# ML estimates for known or invented materials (not first-principles results)

[ML-r2SCAN+rVV10] triclinic Au3N20O56Sc [P-1], (03-1) facet: ionization energy = 8.04 eV
[ML-r²SCAN] film of CoRh on amorphous ZrO2 (remark: a learned potential made the glass): unrelaxed work of separation = 1.84 J/m²
[ML-r2SCAN+rVV10] K3Na3Sb2O6 [P213], neutral O vacancy, O-rich: formation energy = 3.91 eV
[ML-r²SCAN] orthorhombic intermetallic Mg8AgZn2 [Immm]: phonon-limited resistivity at 300 K = 8.8 μΩ cm
[ML-r²SCAN] monoclinic zirconium selenide Zr2Se3 [C2/m], (201) facet: work function = 3.93 eV
[ML-HSE06+SOC] In0.8125Al0.1875As0.1875P0.8125/AlAs, (110) orientation, at the in-plane lattice constant of Al0.75Ga0.25As (remark: this method failed a lab check): electron barrier from the first layer into the second = 0.12 eV
[ML-HSE] triclinic BaEuF12K2Re [P1]: estimated band gap = 1.54 eV
[ML-r²SCAN] VNi2 on AlP(110): interface energy = 0.84 J/m²
[ML-r2SCAN+rVV10] Os (0001) deposited on diamond-type C (001) (remark: this method failed a lab check): work of separation = 4.15 J/m²
[ML-r²SCAN] film of Ta3Ru on amorphous ZrO2 (remark: a learned potential made the glass): unrelaxed work of separation = 3.58 J/m²
[ML-r²SCAN] film of LuW on amorphous Al2O3 (remark: a learned potential made the glass; this method failed a lab check): effective work function = 3.42 eV
[ML-r²SCAN] cubic sodium magnesium phosphide NaMg4P3 [Fm-3m]: electronic permittivity by r2SCAN = 6.68
[ML-HSE] orthorhombic Be5CO5 [Imm2], (010) facet, from the bulk band edges: ionization energy = 6.10 eV
[ML-RPBE] tetragonal Al4CdP4S [I-4], (100) facet: adsorption energy of OH by RPBE = -0.48 eV
[ML-r2SCAN+D3] amorphous Se47Ge22Si18As13 (remark: a learned potential made the glass): formation energy = -0.16 eV/atom
[ML-HSE] monoclinic silver calcium oxide AgCa4O8 [Cm]: estimated band gap = 1.50 eV
[ML-r²SCAN] monoclinic intermetallic La15In10Ga4Ag6 [C2/c]: bulk modulus = 55 GPa
[ML-r2SCAN+rVV10] monoclinic Ba3HfPS8Zn [P2_1/c]: mean electron effective mass = 1.32 m_e
[an ML model of the study of a defect (r2SCAN+rVV10, against HSE06's band edges, with one trapped carrier's self-interaction removed)] monoclinic Be4MgSe4Te [Cc], Sb_Se (remark: further charges may be stable): defect's formation energy in mid-gap, under the growth that favours it = 1.07 eV
[ML-r2SCAN+rVV10] amorphous Hf0.42Zr0.37La0.21O0.76N0.76 (remark: a learned potential made the glass): formation energy = -2.67 eV/atom
[ML-r²SCAN] tetragonal B6Mn4Ru2Sr3 [I4/mmm]: shear modulus = 50 GPa
[ML-RPBE] Zr2Al2Zn5Ga [I-4m2], (102) surface: adsorption energy of OH by RPBE = -1.31 eV
[ML-r²SCAN] hexagonal intermetallic LaTi6In4 [P-6m2], (30-31) facet: surface energy = 1.38 J/m2
[ML-r2SCAN with HSE06 band edges] VFe–InGaAs2 (001) interface (remark: this method failed a lab check): electron barrier = -0.08 eV
[ML-r2SCAN+rVV10] rhombohedral rubidium tin telluride RbSnTe2 [R-3], T/K = 300: isotopically pure lattice thermal conductivity = 0.43 W/(m K)
[ML-r²SCAN] amorphous B49Ni44P7 (remark: a learned potential made the glass): formation energy = -0.06 eV/atom
[ML-HSE] tetragonal titanium vanadium oxide TiV3O8 [I-4]: estimated band gap = 2.07 eV
[an ML model of the study of adsorption in HSE06+D4 (starting from r2SCAN's structures)] monoclinic hafnium titanium silicide HfTi3Si4 [Pm], (001) facet: adsorption energy of H by HSE06+D4 = -0.37 eV
[ML-RPBE] orthorhombic terbium gallium antimonide TbGaSb2 [Pnma], (411) facet: adsorption energy of Cl by RPBE = -1.55 eV
[ML-r2SCAN+rVV10] B14H23NO2 [P-1]: hole mass = 16.0 m_e
[ML-r2SCAN+rVV10] S13H5F5O2 [P21]: estimated band gap = 2.82 eV
[ML-r²SCAN] rhombohedral intermetallic Ga4Nb3Mo3Re2 [R-3m], (10-14) facet: surface energy = 2.42 J/m2